Machine-learning estimates, not calculations

| Formula | Space group | Case | Functional | Remark | Result |
|---|---|---|---|---|---|
| 4H-SiC | P63mc | Al on Si's site next to interstitial N | estimated hybrid DFT (HSE06) | shallow levels aren't counted | transition level above valence band (+2/+1) 0.15 eV |
| monoclinic hafnium oxide | P21/c, No. 14 | Ag–Y complex (Ag(Hf)–Y(Hf)) | ML-predicted hybrid DFT (HSE06) | shallow levels aren't counted | transition level above valence band (0/-1) 0.83 eV |
| α-quartz SiO2 | P3221 | Ga on Si's site next to Na on Si's site | ML-hybrid DFT (HSE06) | shallow levels aren't counted | transition level above valence band (+1/0) 1.45 eV |
| monoclinic zirconia | - | In–La complex (In(Zr)–La(Zr)) | ML-estimated hybrid DFT (HSE06) | shallow levels aren't counted | transition level above valence band (+1/0) 0.41 eV |
| gallium nitride | - | Be–Lu complex (Be(Ga)–Lu(Ga)) | estimated hybrid DFT (HSE06) | shallow levels aren't counted | transition level above valence band (0/-1) 0.54 eV |
| tungstenite (tungsten disulfide) | P63/mmc, No. 194 | In–S complex (In(W)–S(W)) | ML-predicted hybrid DFT (HSE06) | shallow levels aren't counted | transition level above valence band (-1/-2) 0.45 eV |
| zinc-blende SiGe | - | B–Nb complex (B(Si)–Nb(Ge)), alloy with ordered site occupancy | surrogate hybrid DFT (HSE06) | shallow levels aren't counted | transition level above valence band (0/-1) 1.09 eV |
| cubic diamond (carbon) | - | Ge–Li complex (Ge(C)–Li(i)) | ML-hybrid DFT (HSE06) | shallow levels aren't counted | transition level above valence band (0/-1) 4.25 eV |
| rutile germanium dioxide | - | Fe–Sr complex (Fe(Ge)–Sr(Ge)) | estimated hybrid DFT (HSE06) | shallow levels aren't counted | transition level above valence band (-1/-2) 1.77 eV |
| sapphire (alumina) | - | C–Na complex (C(O)–Na(i)) | ML-hybrid DFT (HSE06) | shallow levels aren't counted | transition level above valence band (+5/+4) 1.23 eV |
| 2H-tungsten diselenide | P63/mmc, No. 194 | Zr–N complex (Zr(W)–N(i)) | ML-predicted hybrid DFT (HSE06) | shallow levels aren't counted | transition level above valence band (0/-1) 0.82 eV |
| HfSiO4 | I41/amd | N on O's site next to P on Hf's site | ML-hybrid DFT (HSE06) | shallow levels aren't counted | transition level above valence band (+4/+3) 0.97 eV |
| cubic zinc sulfide | - | F–vacancy complex (F(S)–V(Zn)) | surrogate hybrid DFT (HSE06) | shallow levels aren't counted | transition level above valence band (+1/-1) 0.58 eV |
| aluminum nitride | - | vacancy–Be complex (V(Al)–Be(i)) | ML-hybrid DFT (HSE06) | shallow levels aren't counted | transition level above valence band (+2/+1) 0.22 eV |
| diamond cubic Si | Fd-3m | P on Si's site next to interstitial Cu | ML-hybrid DFT (HSE06) | shallow levels aren't counted | transition level above valence band (+1/0) 0.74 eV |
| hexagonal lanthanum oxide | - | Cl–P complex (Cl(O)–P(O)) | ML-predicted hybrid DFT (HSE06) | shallow levels aren't counted | transition level above valence band (+2/0) 2.68 eV |
| monoclinic IGZO | P2/m, No. 10 | Be–Li complex (Be(Ga)–Li(Zn)), alloy with ordered site occupancy | ML-hybrid DFT (HSE06) | shallow levels aren't counted | transition level above valence band (0/-1) 0.83 eV |
| β-gallium oxide | - | vacancy–Ga complex (V(O)–Ga(i)) | surrogate hybrid DFT (HSE06) | shallow levels aren't counted | transition level above valence band (+1/-1) 4.18 eV |
| zinc oxide | - | Ca–P complex (Ca(Zn)–P(O)) | ML-estimated hybrid DFT (HSE06) | shallow levels aren't counted | transition level above valence band (+1/0) 1.11 eV |
| β-silicon nitride | - | Ta–Zr complex (Ta(Si)–Zr(Si)) | surrogate hybrid DFT (HSE06) | shallow levels aren't counted | transition level above valence band (-2/-3) 5.61 eV |
| hexagonal boron nitride | - | Lu–Mo complex (Lu(B)–Mo(B)) | estimated hybrid DFT (HSE06) | shallow levels aren't counted | transition level above valence band (+3/+2) 0.4 eV |
| cubic Y2O3 | Ia-3 | Ca on Y's site next to Mg on Y's site | ML-estimated hybrid DFT (HSE06) | shallow levels aren't counted | transition level above valence band (0/-1) 1.31 eV |
| antiferrodistortive strontium titanate | - | O–N complex (O(Ti)–N(i)) | estimated hybrid DFT (HSE06) | shallow levels aren't counted | transition level above valence band (+3/+2) 1.14 eV |
| indium phosphide | - | Fe–Cl complex (Fe(In)–Cl(i)) | ML-predicted hybrid DFT (HSE06) | shallow levels aren't counted | transition level above valence band (+1/0) 0.22 eV |
| germanium | - | Bi–Li complex (Bi(Ge)–Li(i)) | surrogate hybrid DFT (HSE06) | shallow levels aren't counted | transition level above valence band (+2/0) 0.58 eV |
| cassiterite (tin dioxide) | - | Ti–vacancy complex (Ti(Sn)–V(Sn)) | ML-hybrid DFT (HSE06) | shallow levels aren't counted | transition level above valence band (+1/0) 0.94 eV |
| MgO | Fm-3m | B on Mg's site next to Zn on Mg's site | ML-predicted hybrid DFT (HSE06) | shallow levels aren't counted | transition level above valence band (-1/-2) 6.22 eV |
| monoclinic HZO | Pc, No. 7 | C–F complex (C(Hf)–F(i)), alloy with ordered site occupancy | estimated hybrid DFT (HSE06) | shallow levels aren't counted | transition level above valence band (+2/+1) 0.8 eV |
| bixbyite indium oxide | - | I–vacancy complex (I(O)–V(O)) | ML-estimated hybrid DFT (HSE06) | shallow levels aren't counted | transition level above valence band (+2/+1) 2.41 eV |
| alpha-SnO | P4/nmm | Zr on Sn's site next to interstitial N | surrogate hybrid DFT (HSE06) | shallow levels aren't counted | transition level above valence band (+1/-1) 0.33 eV |
| orthorhombic disilicon dinitride oxide | Cmc21, No. 36 | Al–Fe complex (Al(Si)–Fe(Si)) | ML-predicted hybrid DFT (HSE06) | shallow levels aren't counted | transition level above valence band (0/-1) 0.99 eV |
| cadmium telluride | - | Sr–vacancy complex (Sr(Cd)–V(Cd)) | ML-predicted hybrid DFT (HSE06) | shallow levels aren't counted | transition level above valence band (0/-2) 0.65 eV |